# Output of a DFT surrogate for materials that may not exist

1. iron cobalt arsenide FeCoAs2 (space group Cm): ML-HSE06 predicted band gap E_g 0.00 eV
2. Li2CO3 (space group P63/mcm): ML-evGW0 predicted band gap E_g 9.01 eV
3. Ca4Sb2O7 (space group Pnma): ML-HSE06 predicted band gap E_g 3.26 eV
4. PrBe12Te3O22 (space group Cmm2): ML-HSE06 (remark: 4f levels left out) predicted band gap E_g 0.91 eV
5. Co2As3W(PO4)6 (space group P1): ML-HSE06 predicted band gap E_g 2.05 eV
6. LaTh2CuAs4 (space group I-42d): ML-HSE06 predicted band gap E_g 0.43 eV
7. magnesium molybdenum oxide Mg4Mo2O9 (space group C2/c): ML-HSE06 predicted band gap E_g 1.60 eV
8. PbNd3Sn3GaO14 (space group P21): ML-HSE06 (remark: 4f levels left out) predicted band gap E_g 3.08 eV
9. Zr-V-Ga compound Zr6VGa2 (space group P-62m): ML-HSE06 predicted band gap E_g 0.00 eV
10. strontium vanadium oxide Sr4V4O11 (space group Cmmm): ML-HSE06 predicted band gap E_g 0.35 eV
11. Mn2GaNiF10 (space group P21): ML-HSE06 predicted band gap E_g 2.67 eV
12. SrLaOF3 (space group P4/nmm): ML-HSE06 predicted band gap E_g 6.44 eV
13. rubidium calcium chromium chloride Rb4CaCr3Cl12 (space group P-421m): ML-HSE06 predicted band gap E_g 2.29 eV
14. vanadium chromium sulfide VCr5S8 (space group Cmme): ML-HSE06 predicted band gap E_g 1.03 eV
15. thallium titanium oxide Tl2TiO3 (space group Cmcm): ML-HSEsol predicted band gap E_g 2.80 eV
16. Gd2H4Te (space group R-3m): ML-HSE06 predicted band gap E_g 1.94 eV